Approximate values: calculated results with some random noise added.

Approximate HSE06 hybrid DFT | the Cd-on-Al or Cd-on-Ga substitutional defect at the interface of AlAs on (001) GaAs (1.56×10¹⁴/cm²) | segregation energy (from the interior of GaAs) | about 0.1 eV
If you need the segregation energy at the deepest site for Rh dissolved in Al at 900 K, approximate r2SCAN meta-GGA gives -0.66 eV.
In the approximate HSE06 hybrid DFT description of the P-P pair (P_Si–P_Si) in hafnon (hafnium orthosilicate), the binding energy (positive if they attract) (between neutral defects) is 2.4 eV.
Our approximate HSE06 hybrid DFT estimate of the migration barrier (along [0 0 1]) for diffusion of interstitial Ga in α-quartz silicon dioxide (charge state +1) is about 0.14 eV.
What does approximate r2SCAN meta-GGA give for the segregation energy at the deepest site of Ti in Ni at 900 K? -0.7 eV.
